Q: What does ML-r²SCAN shifted to the HSE06 gap give for Be3Ga2Se6 (space group P4122)?
A: The zero-frequency electronic refractive index is 2.54.

Task: estimate the ML-r²SCAN shifted to the HSE06 gap result for Mg3ScAlO6 (space group R3m).
Answer: zero-frequency electronic refractive index 1.73

Q: What does ML-r²SCAN shifted to the HSE06 gap give for ClHMg3O4Pb (space group P1)?
A: The zero-frequency electronic refractive index is 1.86.

Task: estimate the ML-r²SCAN+rVV10 shifted to the HSE06 gap result for Cd14CeP16Sr8 (space group R3m).
Answer: zero-frequency electronic refractive index 3.12

Q: What does ML-r²SCAN+rVV10 shifted to the HSE06 gap give for Al2S4SeSi (space group Imm2)?
A: The zero-frequency electronic refractive index is 2.32.

Task: estimate the ML-r²SCAN+U shifted to the HSE06 gap result for SrMnSeO6 (space group P312).
Answer: zero-frequency electronic refractive index 2.00

Task: estimate the ML-r²SCAN+rVV10 shifted to the HSE06 gap result for C26H37IO6SSi (space group P1).
Answer: zero-frequency electronic refractive index 1.68

Task: estimate the ML-r²SCAN+U shifted to the HSE06 gap result for Al15B5Na12O40Sr4 (space group P21).
Answer: zero-frequency electronic refractive index 1.559

Task: estimate the ML-r²SCAN+rVV10 shifted to the HSE06 gap result for C14H11BrO2N (space group P21).
Answer: zero-frequency electronic refractive index 1.85

Task: estimate the ML-r²SCAN+rVV10 shifted to the HSE06 gap result for C9H13Li5O5 (space group P21).
Answer: zero-frequency electronic refractive index 1.574

Q: What does ML-r²SCAN shifted to the HSE06 gap give for Cd7N10 (space group Fdd2)?
A: The zero-frequency electronic refractive index is 2.65.

Task: estimate the ML-r²SCAN+U shifted to the HSE06 gap result for Br2CeCl (space group Cmcm).
Answer: zero-frequency electronic refractive index 1.86

Q: What does ML-r²SCAN+rVV10 shifted to the HSE06 gap give for LaGaSe3 (space group C2/m)?
A: The zero-frequency electronic refractive index is 2.73.

Task: estimate the ML-r²SCAN+rVV10 shifted to the HSE06 gap result for Na2Se5 (space group P212121).
Answer: zero-frequency electronic refractive index 2.80

Task: estimate the ML-r²SCAN+rVV10 shifted to the HSE06 gap result for FeRbSSe (space group P-1).
Answer: zero-frequency electronic refractive index 2.33

Task: estimate the ML-r²SCAN+U shifted to the HSE06 gap result for MnVO(PO4) (space group P-1).
Answer: zero-frequency electronic refractive index 1.85

Task: estimate the ML-r²SCAN shifted to the HSE06 gap result for Sr2NiN2 (space group R-3m).
Answer: zero-frequency electronic refractive index 2.44

Task: estimate the ML-r²SCAN shifted to the HSE06 gap+SOC result for Ca3Pb4S7 (space group C2/m).
Answer: zero-frequency electronic refractive index 2.94

Task: estimate the ML-r²SCAN+rVV10 shifted to the HSE06 gap result for AgC5O3NH4S (space group C2).
Answer: zero-frequency electronic refractive index 1.83

Q: What does ML-r²SCAN+rVV10 shifted to the HSE06 gap give for C10H11FN4 (space group P222)?
A: The zero-frequency electronic refractive index is 1.73.

Q: What does ML-r²SCAN+U shifted to the HSE06 gap give for O4TeU (space group I41/a)?
A: The zero-frequency electronic refractive index is 2.25.

Task: estimate the ML-r²SCAN shifted to the HSE06 gap result for NaSr3TaO6 (space group R-3c).
Answer: zero-frequency electronic refractive index 1.88

Q: What does ML-r²SCAN+rVV10 shifted to the HSE06 gap give for Br3Cl3PaSr (space group C2/m)?
A: The zero-frequency electronic refractive index is 1.73.

Task: estimate the ML-r²SCAN+rVV10 shifted to the HSE06 gap result for LiS4UV (space group Imma).
Answer: zero-frequency electronic refractive index 2.64